{"compound": "In0.1875Ga0.8125N/In0.25Ga0.75N on AlN(0001)", "method": "ML-HSE06 + SOC", "remark": "this method failed a lab check", "hole barrier from the first layer into the second [eV]": -0.07}
{"compound": "NiHF6", "space_group": "C2/m", "method": "ML-r²SCAN+rVV10", "hole mass [m_e]": 4.5}
{"compound": "Ga2AsSb (001)–Fe5Si3 interface", "method": "ML-r²SCAN with HSE06 band edges", "remark": "this method failed a lab check", "electron barrier [eV]": 0.13}
{"compound": "Na3YI6", "space_group": "P21/c", "method": "ML-r²SCAN+rVV10", "energy of formation [eV per atom]": -1.53}
{"compound": "Sb2S3(0001) slab", "space_group": "R-3m", "system": "from the bulk band edges", "method": "ML-HSE06", "ionization potential [eV]": 5.80}
{"compound": "glassy Si17.7Ta13.4O68.9", "method": "ML-r²SCAN with HSE06's shift", "remark": "a learned potential made the glass; this method failed a lab check", "estimated Tauc gap [eV]": 5.16}
{"compound": "Pt (100) (Fm-3m)/Na2Te (111) (Fm-3m) contact", "method": "ML-r²SCAN+rVV10 with HSE06 band edges", "remark": "this method failed a lab check", "electron barrier [eV]": 0.40}
{"compound": "Ba3Rh4In2", "space_group": "C2/m", "method": "ML-r²SCAN", "plasma frequency [eV]": 2.50}
{"compound": "C13H12O3", "space_group": "P21", "method": "ML-r²SCAN+rVV10", "bulk modulus [GPa]": 12.5}
{"compound": "GaAl3N4", "space_group": "Pm", "system": "N on Ga's site", "method": "ML-HSE06", "remark": "further charges may be stable", "transition level above valence band (+1/0) [eV]": 2.25}
{"compound": "BaNiAs2O7", "space_group": "P21/c", "system": "neutral O vacancy, O-rich", "method": "ML-r²SCAN+U", "defect formation energy [eV]": 2.10}
{"compound": "In5SnIrSi2O8Mo", "space_group": "I4", "method": "ML-r²SCANh", "remark": "without LO-TO splitting", "top optical phonon [cm⁻¹]": 904}
{"compound": "BaLi2In6Sn6Bi4", "space_group": "P-1", "method": "ML-r²SCAN", "plasma frequency [eV]": 3.42}
{"compound": "FePd2RuPt2Rh2", "space_group": "Imm2", "method": "ML-r²SCAN", "shear modulus [GPa]": 102}
{"compound": "Ta3Al on an a-Al2O3 substrate", "method": "ML-r²SCAN", "remark": "a learned potential made the glass; this method failed a lab check", "effective work function [eV]": 3.80}
{"compound": "BiMgZnO4", "space_group": "Imma", "method": "ML-r²SCAN", "estimated band gap [eV]": 0.00}
{"compound": "InAs0.375P0.625–InP0.75Sb0.25 heterointerface on a (001) GaSb substrate", "method": "ML-HSE06 + SOC", "remark": "this method failed a lab check", "electron barrier from the first layer into the second [eV]": 0.09}
{"compound": "glassy Si–Ti–O–N (23.5 at.% Si, 11.1 at.% Ti, 58.3 at.% O and 7.2 at.% N)", "method": "an ML model of a learned potential", "density [g/cm³]": 2.72}
{"compound": "Zr5Nb2Al2IrRh4", "space_group": "P1", "method": "ML-r²SCAN", "shear modulus [GPa]": 66}
{"compound": "FeTh2Se5(11-1) slab", "space_group": "C2/c", "method": "ML-r²SCAN", "surface energy [J/m²]": 0.56}
{"compound": "Sc2Ga5RhO12", "space_group": "P-1", "system": "carriers: electrons", "method": "ML-HSE06 with spin-orbit coupling where it matters", "mean electron mass [electron masses]": 0.63}
{"compound": "NbPt2 on ZnS(001)", "method": "ML-r²SCAN with HSE06 band edges", "remark": "this method failed a lab check", "electron barrier [eV]": 1.30}
{"compound": "CuPdAl2O4(10-17) slab", "space_group": "R-3m", "method": "ML-r²SCAN", "surface energy [J/m²]": 1.45}
{"compound": "La-doped Ag at 550 K", "method": "ML-r²SCAN", "free energy of segregation to grain boundaries [eV]": -0.94}
{"compound": "Ca2V2O7", "space_group": "C2/m", "system": "Mo replacing vanadium", "method": "ML-HSE06", "remark": "further charges may be stable", "transition level above valence band (0/-1) [eV]": 4.38}
{"compound": "Y2CdGe2(310) slab", "space_group": "P4/mbm", "method": "ML-r²SCAN", "work function [eV]": 3.75}
{"compound": "PbI2 (0001) (P63mc) [4H polytype] on top of Cs2P3 (001) (Fmmm)", "method": "ML-r²SCAN+rVV10 with HSE06 band edges", "valence offset (film less substrate) [eV]": -2.47}
{"compound": "melt-quenched amorphous MgGe (atomic ratio Mg:Ge = 63:37)", "method": "ML-r²SCAN with HSE06's shift", "remark": "a learned potential made the glass; this method failed a lab check", "estimated Tauc gap [eV]": 1.68}
{"compound": "glassy Sn13.5Ga11.6In6.5Hf4.7O63.6", "method": "ML-r²SCAN", "remark": "a learned potential made the glass", "static dielectric constant": 14.6}
{"compound": "Au (100)/BiOI monolayer contact", "method": "ML-r²SCAN+rVV10", "unrelaxed work of separation [J/m²]": 0.48}
{"compound": "AlAs0.6875P0.3125/Al0.1875Ga0.8125As on GaAs(001)", "method": "ML-HSE06 + SOC", "remark": "this method failed a lab check", "electron barrier from the first layer into the second [eV]": 0.19}
{"compound": "Sr3GaSi3", "space_group": "Imm2", "method": "ML-r²SCAN", "bulk modulus [GPa]": 49.4}